Estimated by a model fitted to DFT

| Formula | Method | Remark | Interfacial work of separation [J/m2] |
|---|---|---|---|
| P63/mmc K3Bi(10-10) on I-42d CuInS2(101) | ML-predicted r2SCAN+rVV10 | - | 0.73 |
| CaIn₂P₂(10-10)/BaMgF₄(010) interface | ML-predicted r2SCAN+rVV10 | - | 0.42 |
| Ta(110)/MoSi₂(110) interface | ML-predicted r2SCAN+rVV10 | - | 4.94 |
| ErSb(100)/Ni₃P(100) interface | ML-predicted r2SCAN+rVV10 | - | 2.37 |
| PtSi(101)/In(101) interface | ML-predicted r2SCAN+rVV10 | - | 1.85 |
| TbAs(100)/NbO(100) interface | ML-predicted r2SCAN+rVV10 | - | 2.7 |
| PdTe₂(0001)/GaGeTe(0001) interface | ML-predicted r2SCAN+rVV10 | this method failed a lab check: work of separation | 0.36 |
| Mg(0001)/PdSi(111) interface | ML-predicted r2SCAN+rVV10 | - | 2.08 |
| I4/mcm Cr5B3(001) on P-421m BaTe3(001) | ML-predicted r2SCAN+rVV10 | this method failed a lab check: work of separation | 2.8 |
| CoSi₂(111)/NiS(10-11) interface | ML-predicted r2SCAN+rVV10 | - | 1.97 |
| AlN(10-10)/ThSiO₄(110) interface | ML-predicted r2SCAN+rVV10 | - | 1.63 |
| Ta₂Ni(211)/TbTe(100) interface | ML-predicted r2SCAN+rVV10 | - | 2.21 |
| Ru₂Si(010)/V₂C(110) interface | ML-predicted r2SCAN+rVV10 | - | 5.07 |
| C2/m TaSb2(20-1) on Pm-3m LuPd(100) | ML-predicted r2SCAN+rVV10 | - | 2.64 |
| RbPrSe₂(10-11)/CaF₂(111) interface | ML-predicted r2SCAN+rVV10 | - | 0.27 |
| InAs(100)/Na₃OCl(100) interface | ML-predicted r2SCAN+rVV10 | - | 1.41 |
| Be(0001)/Bi₃Se₄(0001) interface | ML-predicted r2SCAN+rVV10 | - | 0.35 |
| Cmc21 Ge2ON2(110) on Pnma GeSe(001) | ML-predicted r2SCAN+rVV10 | - | 0.89 |
| PtIn₂(110)/t-HfO₂(100) interface | ML-predicted r2SCAN+rVV10 | this method failed a lab check: work of separation | 0.79 |
| Zr₅Ge₃(10-10)/Ta₅B₆(010) interface | ML-predicted r2SCAN+rVV10 | - | 4.62 |
| rhombohedral Ga₂O₃(0001)/Ba₅Ta₄O₁₅(0001) interface | ML-predicted r2SCAN+rVV10 | - | 1.32 |
| TiN(001) coating on YVO₄(100) | ML-predicted r2SCAN+rVV10 | this method failed a lab check: a work of adhesion's change between two substrates | 1.16 |
| LiTl(111)/CaMg₂Sb₂(0001) interface | ML-predicted r2SCAN+rVV10 | this method failed a lab check: work of separation | 1.13 |
| Ru₇B₃(10-10)/Co₂Si(001) interface | ML-predicted r2SCAN+rVV10 | - | 5.26 |